Estimates from a network trained on simulations for real and hypothetical materials (not first-principles results):

Calculations on the In0.0625Ga0.9375As0.75Sb0.25/CdS heterojunction on In0.25Al0.75As(001) with ML-HSE06 with spin–orbit coupling (remark: this method failed a lab check) yield a CBO (CdS − In0.0625Ga0.9375As0.75Sb0.25) of -0.39 eV.
With ML-HSE06 with spin–orbit coupling, we obtain for the Ga0.5In0.5P/Al0.5In0.5As heterojunction on GaAs(001) (remark: this method failed a lab check) a CBO (In0.5Al0.5As − In0.5Ga0.5P) of -0.05 eV.